Estimates from a network trained on simulations for possibly hypothetical materials.

| compound | space group | system | functional | remark | result |
|---|---|---|---|---|---|
| PdGe | Pm-3m | (211) surface | ML-LDA | - | work function φ 4.84 eV |
| Al0.5Ga0.5N/In0.125Al0.75Ga0.125N on AlN(10−10) | - | - | ML-HSE06 + SOC | this method failed a lab check | valence band lineup (first layer measured from the second layer) -0.03 eV |
| orthorhombic Ag₄SeF₂ | Fdd2 | - | ML-r2SCAN | - | ΔH_f -0.72 eV atom⁻¹ |
| In0.5625Ga0.4375As0.25Sb0.75/In0.125Al0.875Sb on InAs(001) | - | - | ML-HSE06 + SOC | this method failed a lab check | conduction band lineup (second layer measured from the first layer) 0.79 eV |
| cubic niobium gallium germanide Nb₁₂GaGe₃ | Fm-3 | neutral niobium vacancy, Nb-rich growth conditions | ML-r2SCAN | - | formation energy 1.37 eV |
| rhombohedral PdGeAs₂ | R-3 | (01-12) slab | ML-r2SCAN+rVV10 | - | E_surf 0.83 J/m2 |
| a-Tm₀.₈Al₀.₂O₁.₅ deposited on 4H-SiC | - | - | ML-r2SCAN with hybrid band edges | a learned potential made the glass; this method failed a lab check; 4f levels left out | CBO (insulator relative to the semiconductor) 0.34 eV |
| tetragonal Co-Al compound Co₁₇Al₁₅ | P4/mmm | - | ML-r2SCAN | - | estimated band gap 0.00 eV |
| orthorhombic AlLi₃F₆ | - | selenium substituting for fluorine | ML-r2SCAN with HSE06 band edges | further charges may be stable | E(+/0) - E_VBM 4.08 eV |
| amorphous Sb24In18Si17Te41 | - | - | ML-r2SCAN+rVV10 | a learned potential made the glass | mass per unit volume 5.46 g/cc |
| GaAs/GaSb₀.₅₆₂₅As₀.₄₃₇₅ interface on AlAs(001) | - | - | ML-HSE06 + SOC | this method failed a lab check | conduction band lineup (second layer measured from the first layer) 0.22 eV |
| cubic Y-Sc-Co-Ru compound YScCoRu | F-43m | - | ML-r2SCAN | - | modulus of rigidity 50 GPa |
| GaAs(100) covered by V₃Pt | - | - | ML-r2SCAN | - | interfacial energy σ 1.02 J/m2 |
| rhombohedral SrSiO₃ | R32 | (10-10) slab | ML-r2SCAN+U+rVV10 | - | ionization energy 5.41 eV |
| BaMo(PO4)2 | C2/m | Ba migration by the vacancy mechanism, charge: 2, path: the easiest | ML-r2SCAN on a learned potential's paths | - | activation barrier for hopping 1.69 eV |
| SrZn(SeO3)2 | P21/c | Sr and Zn on each other's sites, charge: 0 | ML-r2SCAN | - | ΔE for site exchange of a nearby atom pair 1.98 eV |